ML estimates for materials that may not exist (not calculations).

KLiSrBr4 in P21/m by ML-r²SCAN+rVV10 -> hole effective mass mh* 1.6 m₀
InGaAs (93.75% In)/In0.5Al0.5As0.75P0.25 interface grown on In0.625Al0.375As(001) by ML-HSE06 + spin-orbit coupling (remark: this method failed a lab check) -> valence band offset ΔEv (positive if lower in In0.5Al0.5As0.75P0.25) 0.4 eV
Al2Sn6Pt in Immm by ML-r2SCAN meta-GGA -> plasma energy 4.4 eV
P63/mmc Sr(10-10) on P4/nmm ZrS(001) by ML-r²SCAN+rVV10 (remark: this method failed a lab check) -> W_sep 0.9 J m⁻²
(0001) U3Sn3Mo2Pt19 surface in P-3m1 by ML-r2SCAN meta-GGA -> surface energy γ 1.1 J m⁻²
Rb3MnF7 in P4/mbm by ML-r²SCAN+U -> conduction-band effective mass 14 m₀
SrMn(SO4)2 in R-3 by ML-r²SCAN+U -> E_f -2.1 eV atom⁻¹
Fr2SrMgBi2 in Pmc2_1 by ML-r²SCAN+rVV10 -> E_f -0.7 eV atom⁻¹
SnTiPd2Cu2In2 in P2 by ML-r2SCAN meta-GGA -> plasma energy 3.2 eV
KSc4B6O2 in F-43m by ML-r2SCAN meta-GGA -> plasma energy 2.8 eV
(001) LaP7 surface in P2_1/c, from the bulk band edges by ML-r2SCAN meta-GGA -> ionization energy 5.3 eV
(001) Mg2TaN2 surface in P2/m by ML-RPBE -> RPBE adsorption energy of H -0.4 eV
amorphous Ni82B11Ge7 by ML-r2SCAN meta-GGA (remark: a learned potential made the glass) -> formation energy E_f 0.0 eV atom⁻¹
La3Sn7/c-BN(001) metal-semiconductor junction by ML-r2SCAN meta-GGA -> interfacial energy 3.4 J m⁻²
InPSb (37.5% Sb)/InGaAs (87.5% In) interface grown on InP(001) by ML-HSE06 + spin-orbit coupling (remark: this method failed a lab check) -> valence band offset ΔEv (positive if lower in In0.875Ga0.125As) 0.3 eV
BaF2(110) (fluorite type) covered by Ag(111) by ML-r²SCAN+rVV10 with HSE06 band edges -> electron injection barrier 4.2 eV
AlSb/InAlAs (37.5% In) interface grown on MgS0.5Te0.5(110) by ML-HSE06 + spin-orbit coupling (remark: this method failed a lab check) -> valence band offset ΔEv (positive if lower in In0.375Al0.625As) 0.6 eV
Be7B2C3 in P63mc, Al on B's site by ML-r²SCAN with HSE06 band edges (remark: further charges may be stable) -> trap level Et − Ev (1+/0) 0.1 eV
a-S58Si24Se18 by ML-r2SCAN meta-GGA (remark: a learned potential made the glass) -> ε(0) 4.8
amorphous SiO2/HfO2 gate stack with 50% Al–50% Yb oxide dipole layer by ML-r2SCAN meta-GGA (remark: a learned potential made the glass; this method failed a lab check; the HfO2 is largely crystalline) -> Vth shift -0.08 V
Tm6Mn24Al2InCo4 in I4mm by ML-r2SCAN meta-GGA -> plasma energy 1.4 eV
NaLiTcBr6 in P312 by ML-r²SCAN+rVV10 -> E_f -1.1 eV atom⁻¹
MgZnS2 in R3m by ML-r2SCAN meta-GGA -> conduction-band effective mass 0.23 m₀
Sr6Y2Ag2H27Pd11 in P4/mmm by ML-r2SCAN meta-GGA -> B0 94 GPa